Surrogate-model predictions

Pm-3m YPd3(100) on I41md NbAs(001) by ML-predicted r2SCAN+rVV10 -> work of separation W_sep 4.01 J/m^2